Provenance: each value below was estimated by a machine-learned model emulating the named method, and none was calculated or measured. Some random noise has been added.

For the Ga_Ge substitutional defect at the germanium(111) face beneath a layer of Y₃Si₅ (remark: an idealized interface), ML-estimated r2SCAN gives the interfacial dopant segregation energy as 0.0 eV.
The ML-estimated HSE06 total binding energy (fully separated minus clustered, neutral charge states throughout) for a cluster of one As and two Ga substituted next to a vacancy in germanium is about 2.8 eV.
ML-estimated HSE06 predicts the binding energy (positive if they attract) (between neutral defects) for Pd on Al's site next to interstitial O in wurtzite AlN (P63mc) to be 1.4 eV.
For substitutional tellurium at the buried interface of zirconium monogermanide-covered silicon(001) (remark: an idealized interface), the best-site segregation energy at the ML-estimated r2SCAN level of theory is -2.38 eV.
If ML-estimated HSE06 is used for a vacancy–tin defect pair (V<sub>Hf</sub>–Sn<sub>Si</sub>) in zircon-type HfSiO<sub>4</sub>, the resulting binding energy (positive if they attract) (between neutral defects) is about 2.4 eV.
For an interstitial gold atom at the plane of contact between Nb₆C₅ and silicon(111) (remark: an idealized interface), ML-estimated r2SCAN gives the bulk-to-interface segregation energy as about -3.2 eV.
When the vacancy-dopant cluster AsV in diamond cubic Si with an interstitial tungsten atom attached is treated with ML-estimated HSE06, the attachment energy (one extra neutral interstitial joining a neutral cluster, positive if bound) is about 3.11 eV.
